Estimated by a model fitted to DFT

compound; method; ideal work of separation (W_sep) [J m-2]
film of P-6m2 LiPd(0001) on P6_3/mcm Hf5Ge3(10-10); surrogate r2SCAN+rVV10; 3.99